Calculated results with some random noise added

At the approximate hybrid DFT (HSE06) level, a C–Si defect pair (C_O–Si_Hf) in monoclinic HfO2 shows a binding energy (positive if they attract) (C_O(-2) + Si_Hf(0) → C_O–Si_Hf(-2)) of 1.21 eV.

According to approximate hybrid DFT (HSE06), an Al–Te defect pair (Al_Si–Te_Si) in Si has a binding energy (positive if they attract) (Fermi level at the valence band's top) of 1.61 eV.